Approximate values from a learned model for real and hypothetical materials

With ML-r²SCAN, we obtain for the (001) surface of Na2FeSnS4 in I-42m (from the bulk band edges) an E_vac − E_VBM of 3.52 eV.

Calculations on a (001)-oriented surface of Na2CsAlF6 in P21/c, monoclinic (from the bulk band edges) with ML-r²SCAN yield an E_vac − E_VBM of 6.93 eV.